Values estimated by a neural network for materials that may not exist

[ML-r²SCAN] Zr6ZnMg (space group Pm-3): bulk modulus = 89 GPa
[ML-r²SCAN] Mg3PtPd2Ga3 (space group P-62m): bulk modulus = 102 GPa
[ML-r²SCAN] Ti2TaW2Mo4 (space group R3): bulk modulus = 233 GPa
[ML-r²SCAN+U] Ni8Sn7Si(BO3)16 (space group R-3): bulk modulus = 182 GPa
[ML-r²SCAN] MgPd6Cu2 (space group I-4m2): bulk modulus = 159 GPa
[ML-r²SCAN] Ca3Rh2Bi4 (space group C2/m): bulk modulus = 49 GPa
[ML-r²SCAN+D4] Cr6O18 (space group P-1): bulk modulus = 16 GPa
[ML-r²SCAN] La2Pb2In (space group C2/m): bulk modulus = 51 GPa
[ML-PBEsol] Ti3AuC2 (space group P6_3/mmc): bulk modulus = 194 GPa
[ML-r²SCAN] BaLa2Hf4N8 (space group P42/nmc): bulk modulus = 159 GPa
[ML-PBEsol] TiSiTe (space group P4/nmm): bulk modulus = 53 GPa
[ML-r²SCAN+rVV10] AgAl5Se8 (space group P-42m): bulk modulus = 43 GPa
[ML-r²SCAN] CaAgSn5 (space group P4/mmm): bulk modulus = 51 GPa
[ML-r²SCAN] Al3Mo6N4 (space group P-6m2): bulk modulus = 255 GPa
[ML-r²SCAN] Mn2RhGa3 (space group Cm): bulk modulus = 107 GPa
[ML-r²SCAN] Mg2Pd4Pt2P (space group I4/mmm): bulk modulus = 161 GPa